indium-phosphorus-tellurium glass (13 at.% In, 25 at.% P and 62 at.% Te) was studied in ML-r2SCAN+rVV10 (remark: a learned potential made the glass), where its ρ equals 5.21 g cm⁻³.